Estimates from a network trained on simulations for real and hypothetical materials (not simulated directly):

We ran ML-r2SCAN+rVV10 on a Cu3Au(111) coating on TiSi2(111) (C54 structure) (remark: this method failed a lab check) and found that its W_sep is 2.50 J m⁻².